Surrogate-model predictions

## monoclinic zirconium oxide, W_Zr–H_i
ML-HSE results
remark: shallow levels aren't counted
(0/-) CTL above the VBM: 4.4 eV

## 2H-MoS2 (space group P63/mmc), Ti on Mo's site next to Ti on Mo's site
surrogate HSE results
remark: shallow levels aren't counted
(-/2-) CTL above the VBM: 0.51 eV

## gallium mononitride (GaN), As_N–Co_i
ML-estimated HSE results
remark: shallow levels aren't counted
(3+/2+) CTL above the VBM: 0.44 eV

## alpha-quartz germanium oxide (space group #152), F_O–Sn_Ge
ML-HSE results
remark: shallow levels aren't counted
(+/-) CTL above the VBM: 3.76 eV